ML estimates for real and hypothetical materials (not simulated directly):

NiGe(BO₃)₂ [R-3] was studied in ML-r²SCAN+U, with HSE06's ε∞, where its total (electronic + ionic) dielectric constant equals 8.2.